Machine-learning estimates, not calculations

Task: estimate the surrogate HSE06 result for the 1NN complex of C at an interstitial site with As occupying one O site in α-quartz SiO2 (P3221) (remark: shallow levels aren't counted).
Answer: +3/+2 thermodynamic level (from VBM) 0.08 eV

Task: estimate the ML-HSE06 result for the -2 state of Zn-site Si with an adjacent Zn vacancy in zinc-blende ZnTe.
Answer: kinetic barrier to long-range diffusion 1.63 eV

Q: What does ML-predicted HSE06 give for a complex of a Se_O substitution and zinc on the aluminum site in α-Al2O3 (remark: shallow levels aren't counted)?
A: The transition level for 0/-1 relative to the VBM is 2.63 eV.

Task: estimate the estimated r2SCAN result for diffusing C interstitials in the -2 charge state in ZrO2 (P42/nmc) (tetragonal).
Answer: kinetic barrier to long-range diffusion 1.52 eV

Q: What does surrogate HSE06 give for the Ca_Y-Cl_i pair in cubic Y2O3 (Ia-3) (remark: shallow levels aren't counted)?
A: The +2/+1 transition level relative to the CBM (downward) is 5.33 eV.

Task: estimate the estimated HSE06 result for the B_Ga-Ta_Ga complex in hexagonal GaN.
Answer: binding energy (positive if they attract) (between neutral defects) 0.34 eV

Task: estimate the surrogate hybrid DFT (HSE06) result for an interstitial vanadium atom neighboring a beryllium substitutional on silicon in HfSiO4 (I41/amd, tetragonal) (remark: shallow levels aren't counted).
Answer: trap level Et − Ev (2+/+) 0.48 eV

Task: estimate the ML-HSE06 result for a Li_Al substitution beside Fe replacing an Al atom in wurtzite AlN.
Answer: binding energy, neutral complex from neutral partners 0.4 eV

Task: estimate the estimated HSE06 result for Ti on Cu's site next to interstitial H in cuprite (Cu2O).
Answer: binding energy of the neutral pair 1.33 eV

Q: What does surrogate HSE06 give for a complex of a Sc_B substitution and a Li interstitial in h-BN (remark: shallow levels aren't counted)?
A: The 0/-1 level, VBM-referenced is 4.92 eV.

Q: What does surrogate HSE06 give for Cu_Ca–V_Ca pair carrying total charge -3 in fluorite CaF2?
A: The rate-limiting migration barrier is 1.67 eV.

Q: What does ML-predicted HSE06 give for Cr interstitial with charge +3 in YOF (R-3m) (rhombohedral)?
A: The rate-limiting migration barrier is 2.23 eV.